Surrogate-model predictions:

Calculations on a film of AlAs (110) on RbSmS2 (10-14) with ML-r2SCAN+rVV10 with HSE06 band edges (remark: 4f levels left out) yield a valence offset (film less substrate) of 1.03 eV.
With ML-PBEsol, we obtain for orthorhombic intermetallic Cr5Au (Cmmm) a predicted band gap of 0.00 eV.
Calculations on a monoclinic intermetallic Ba4AgSn(001) slab (C2/c) with ML-RPBE yield an adsorption energy of NH2 by RPBE of -0.94 eV.
Calculations on tetragonal Sr4P2O (I4mm) with ML-r2SCAN+rVV10 yield a predicted band gap of 1.57 eV.
With ML-r2SCAN+rVV10 with HSE06 band edges, we obtain for Au on the Cd site in trigonal MgCd22Se16O7 (P-3) (in the growth that favours it most) (remark: further charges may be stable) a formation energy with Fermi level in mid gap of 1.33 eV.
Calculations on FeGeH6 (P-1) with ML-r2SCAN+U yield a mean electron mass of 1.20 electron masses.
Calculations on orthorhombic CaZrTeO6 (Pna2_1) with ML-r2SCAN yield a predicted band gap of 3.75 eV.
Calculations on orthorhombic intermetallic ScHfTi (Cmcm) with ML-r2SCAN yield a predicted band gap of 0.00 eV.
With ML-r2SCAN, we obtain for a trigonal calcium rhodium silicide Ca2Rh12Si7(10-11) slab (P-3) a surface energy of 1.88 J/m².
With ML-r2SCAN+rVV10, we obtain for the In (101)/monolayer MoSSe (Se side down) contact a unrelaxed work of separation of 0.44 J/m².
With ML-r2SCAN, we obtain for Mn3Pt7Ru2 (C2221) a bulk modulus of 225 GPa.
With ML-r2SCAN+rVV10, we obtain for C14H12ClNO2 (P-1) a bulk modulus of 13.0 GPa.
Calculations on Co on Ba's site in Ba3B2S6 (C2/c) (in the growth that favours it most) with ML-r2SCAN with HSE06 band edges (remark: further charges may be stable) yield a formation energy with Fermi level in mid gap of 1.76 eV.
With ML-r2SCAN, we obtain for Sr2In7Ga (P-4m2) an energy of formation of -0.38 eV per atom.
Calculations on amorphous Ti40Si35La25 oxide with ML-r2SCAN with HSE06's shift (remark: a learned potential made the glass; this method failed a lab check) yield a predicted Tauc gap of 4.45 eV.
With ML-r2SCAN+rVV10, we obtain for tetragonal rubidium potassium sodium selenide RbKNa2Se2 (P4mm) a predicted band gap of 2.59 eV.
With ML-r2SCAN, we obtain for the (001) surface of AlSi6BiN10 (P-1) (from the bulk band edges) an ionization potential of 5.33 eV.
Calculations on the AlGaSb (Al content 43.75%)–In0.5Al0.5As0.3125P0.6875 heterointerface grown on GaSb(001) with ML-HSE06+SOC (remark: this method failed a lab check) yield an electron barrier from the first layer into the second of -0.47 eV.
Calculations on tetragonal Al2CO (P-4m2) with ML-r2SCAN yield a predicted band gap of 1.04 eV.
With ML-r2SCAN, we obtain for an amorphous SiO2/HfO2 gate stack with 50% Ba–50% Ge oxide dipole layer (remark: a learned potential made the glass; this method failed a lab check; the HfO2 is largely crystalline) a threshold shift of -0.804 V.
With ML-r2SCAN, we obtain for tetragonal PbGeAs2 (I-42d) a plasma frequency of 1.50 eV.
Calculations on P63/mmc Ti(0001) on I-4 ZnGa2Se4(100) with ML-r2SCAN+rVV10 (remark: this method failed a lab check) yield a work of separation of 2.33 J/m².
Calculations on amorphous 60SiO2–34.7TiO2–5.3Al2O3 (mol%) with ML-r2SCAN (remark: a learned potential made the glass) yield a static dielectric constant of 7.11.
With ML-HSE06, we obtain for Sn on Ge's site in Cu2ZnGeS4 (I-42m) (remark: further charges may be stable) a transition level above valence band (0/-1) of 1.65 eV.
With ML-r2SCAN+rVV10, we obtain for amorphous Hf57Si22Ti12Zr9 oxide (remark: a learned potential made the glass) a formation energy of -3.49 eV/atom.
Calculations on amorphous SiO2/HfO2 with an oxide layer of 75% Be and 25% Ti with ML-r2SCAN (remark: a learned potential made the glass; this method failed a lab check; the HfO2 is largely crystalline) yield a threshold shift of 0.117 V.
Calculations on monoclinic yttrium titanium aluminum nitride Y2Ti4Al3N3 (C2/c) with ML-r2SCAN yield an energy of formation of -1.25 eV per atom.
Calculations on Hg migration by the vacancy mechanism in Hg3V2O8 (R-3m) (charge: 2, path: the easiest) with ML-r2SCAN on a learned potential's paths yield a migration barrier of 0.65 eV.
With ML-HSE06, we obtain for F on the Se site in monoclinic CsTeSe3 (P2_1/c) (remark: further charges may be stable) a transition level above valence band (+1/0) of 0.28 eV.
With ML-r2SCAN, we obtain for monoclinic Ta8InAg2BiTe4 (Cm) a plasma frequency of 2.00 eV.
With ML-r2SCAN+U and HSE06, we obtain for monoclinic strontium chromium niobium oxide Sr2CrNbO6 (C2/m) an electronic permittivity of 4.64.
Calculations on amorphous Al52Hf27Ta21 oxide with ML-r2SCAN+rVV10 (remark: a learned potential made the glass) yield a formation energy of -3.31 eV/atom.